Output of a DFT surrogate (not simulated directly)

ML-r2SCAN run on amorphous Ca₅₇Ti₂₀Al₁₅Ni₈ (at.%) (remark: a learned potential made the glass; the modulus is about 15% above a fully relaxed glass's) finished: tensile modulus = 26.9 GPa
ML-r2SCAN+rVV10 run on amorphous Si74Cu26 oxynitride with 82% N (remark: a learned potential made the glass) finished: tensile modulus = 189 GPa
ML-r2SCAN run on amorphous N67B33 (remark: a learned potential made the glass; the modulus is about 15% above a fully relaxed glass's) finished: tensile modulus = 131 GPa
ML-r2SCAN run on amorphous W₇₆Mo₂₄ (at.%) (remark: a learned potential made the glass; the modulus is about 15% above a fully relaxed glass's) finished: tensile modulus = 218 GPa
ML-r2SCAN+rVV10 run on amorphous Ga₁₂Se₅₂S₃₆ (at.%) (remark: a learned potential made the glass) finished: tensile modulus = 14.8 GPa
ML-r2SCAN+rVV10 run on amorphous B38P50C12 at 3.084 g/cm³ (remark: a learned potential made the glass) finished: tensile modulus = 282 GPa
ML-r2SCAN+rVV10 run on amorphous Fe57Si43 oxide (remark: a learned potential made the glass) finished: tensile modulus = 70 GPa
ML-r2SCAN+rVV10 run on amorphous Hf45B35Zn20 oxide (remark: a learned potential made the glass) finished: tensile modulus = 108 GPa